Surrogate-model predictions for materials that may not exist:

RbYBiSbAs4O16 [P-1], at 300 K | ML-r²SCAN | anharmonic phonon linewidth as a percentage of phonon frequency (weighted by heat capacity) 3.40
Sr3Ta6Si4O26 [P-62m], absolute temperature 300 K | ML-r²SCAN | anharmonic phonon linewidth as a percentage of phonon frequency (weighted by heat capacity) 5.70
ZnGaPS [Pmn2_1], absolute temperature 300 K | ML-r2SCAN+rVV10 | anharmonic phonon linewidth as a percentage of phonon frequency (weighted by heat capacity) 0.83
BaC4S4 [I4/mcm], absolute temperature 300 K | ML-r²SCAN | anharmonic phonon linewidth as a percentage of phonon frequency (weighted by heat capacity) 3.23
SrRuVO6 [P3], at 300 K | ML-r²SCAN | anharmonic phonon linewidth as a percentage of phonon frequency (weighted by heat capacity) 2.56
indium fluoride [P4/nmm], absolute temperature 300 K | ML-r²SCAN | anharmonic phonon linewidth as a percentage of phonon frequency (weighted by heat capacity) 6.18
Ba5P2Se2 [Ima2], at 300 K | ML-r2SCAN+rVV10 | anharmonic phonon linewidth as a percentage of phonon frequency (weighted by heat capacity) 3.32
RbSm3F10 [Fm-3m], absolute temperature 300 K | ML-r²SCAN | anharmonic phonon linewidth as a percentage of phonon frequency (weighted by heat capacity) 3.46
Cu2CoAlO4 [P-3m1], absolute temperature 300 K | ML-r2SCAN+U | anharmonic phonon linewidth as a percentage of phonon frequency (weighted by heat capacity) 0.64
BaY2Ge3O10 [P2_1/m], absolute temperature 300 K | ML-r²SCAN | anharmonic phonon linewidth as a percentage of phonon frequency (weighted by heat capacity) 2.02
Li2TiF6 [P42/mnm], at 300 K | ML-r²SCAN | anharmonic phonon linewidth as a percentage of phonon frequency (weighted by heat capacity) 6.14
RuZnTa2O7 [P-1], absolute temperature 300 K | ML-r²SCAN | anharmonic phonon linewidth as a percentage of phonon frequency (weighted by heat capacity) 2.66